ML estimates (not first-principles results)

We ran ML-hybrid DFT (HSE06) on Sr$_{3}$LaInO$_{6}$(11$\bar{2}$0) (space group R$\bar{3}$c) (from the bulk band edges) and found that its valence band maximum below the vacuum level is 4.7 eV.

We ran ML-DFT (r2SCAN) on ScAl$_{3}$N$_{4}$ (space group Cm) and found that its high-frequency relative permittivity is 4.8.

When amorphous Si73Mg27 oxynitride with 22% N is calculated with ML-DFT (r2SCAN) (remark: a learned potential made the glass), the E$_{form}$ is -2.4 eV atom⁻¹.

We ran ML-r2SCAN with HSE06's shift on a-Ti$_{0.16}$Te$_{0.73}$S$_{0.11}$ (remark: a learned potential made the glass; this method failed a lab check) and found that its estimated Tauc gap is 0.7 eV.

We ran ML-DFT (r2SCAN) on ZnMo$_{2}$O$_{7}$ (space group P2$_{1}$) (at a temperature of 300 K) and found that its monoisotopic lattice thermal conductivity is 0.9 W/m·K.

We ran ML-hybrid DFT (HSE06) on substitutional Br on the Se site (BrSe) in Cd$_{5}$SeS$_{4}$ (space group R3m) (remark: further charges may be stable) and found that its donor level (0/+) above E$_{v}$ is 1.7 eV.

We ran ML-hybrid DFT (HSE06) on olivine-type GeLuNaO4 and found that its high-frequency relative permittivity is 3.0.

We ran ML-DFT (r2SCAN) on a single B ↔ Bi site swap in BBi (space group P$\bar{1}$) (charge: 0) and found that its formation energy of a pair of neighbouring anti-site defects is 4.3 eV.

We ran ML-HSE06 + SOC on Cd0.5Mg0.5S0.9375Se0.0625/In0.8125Al0.1875As on In0.75Al0.25As(001) (remark: this method failed a lab check) and found that its VBO (first layer − the second layer) is -1.5 eV.

We ran ML-DFT (r2SCAN) on Bi$_{2}$MnSe$_{4}$(110) (space group Fd$\bar{3}$m) and found that its valence band maximum below the vacuum level is 5.2 eV.

We ran ML-DFT (r2SCAN) on Co$_{0.66}$Fe$_{0.26}$B$_{0.08}$ metallic glass (remark: a learned potential made the glass) and found that its mass per unit volume is 8.3 g cm⁻³.

When the interface between TiN (001) and SrMoO$_{4}$ (112) is calculated with ML-r2SCAN+rVV10 with HSE06 band edges, the E$_{c}$ − E$_{F}$ at the interface is 0.5 eV.